# Output of a DFT surrogate for known or invented materials

[ML-r²SCAN] intermetallic LaIr2Mn2 (Fddd): rigidity modulus = 35 GPa